Q: What does ML-r2SCAN meta-GGA give for Mn2AlW4N in R-3, rhombohedral?
A: The unscreened plasma energy of free electrons is 2.26 eV.

Task: estimate the ML-r2SCAN meta-GGA result for LaMnBrAl2 in P3c1, trigonal.
Answer: unscreened plasma energy of free electrons 1.90 eV

Q: What does ML-r2SCAN meta-GGA give for La2RhTi4Pt2 in I4/mmm, tetragonal?
A: The unscreened plasma energy of free electrons is 3.18 eV.

Q: What does ML-r2SCAN meta-GGA give for SrMgZn3 in Cmcm, orthorhombic?
A: The unscreened plasma energy of free electrons is 5.03 eV.

Q: What does ML-r2SCAN meta-GGA give for La3Rh3NiGa2 in R-3m, rhombohedral?
A: The unscreened plasma energy of free electrons is 3.46 eV.

Task: estimate the ML-r2SCAN meta-GGA result for La3In2Ge4 in C2/m.
Answer: unscreened plasma energy of free electrons 2.98 eV

Task: estimate the ML-r2SCAN meta-GGA result for Ba2AlIn3Sn4 in C2/c, monoclinic.
Answer: unscreened plasma energy of free electrons 4.57 eV

Task: estimate the ML-r2SCAN meta-GGA result for MgZrGaIn in Pmmm, orthorhombic.
Answer: unscreened plasma energy of free electrons 5.12 eV

Task: estimate the ML-r2SCAN+rVV10 result for Sn15Te6Se2S3O4 in Immm, orthorhombic.
Answer: unscreened plasma energy of free electrons 1.38 eV

Q: What does ML-r2SCAN meta-GGA give for Pd4Ag3Mg2 in C2/m, monoclinic?
A: The unscreened plasma energy of free electrons is 6.17 eV.

Q: What does ML-r2SCAN meta-GGA give for Al15Si2Sn4Pd6Rh5 in I4/mcm, tetragonal?
A: The unscreened plasma energy of free electrons is 3.41 eV.

Q: What does ML-r2SCAN meta-GGA give for AgLa7 in Fm-3m, cubic?
A: The unscreened plasma energy of free electrons is 3.15 eV.

Q: What does ML-r2SCAN meta-GGA give for PdFeSi2 in Cmcm, orthorhombic?
A: The unscreened plasma energy of free electrons is 2.48 eV.

Task: estimate the ML-r2SCAN meta-GGA result for ScYPt4Al2 in P1, triclinic.
Answer: unscreened plasma energy of free electrons 3.64 eV

Q: What does ML-r2SCAN meta-GGA give for Ti3Mo2Pt in Cmmm?
A: The unscreened plasma energy of free electrons is 4.85 eV.

Task: estimate the ML-r2SCAN meta-GGA result for SrYPtGe3 in Fmmm.
Answer: unscreened plasma energy of free electrons 2.29 eV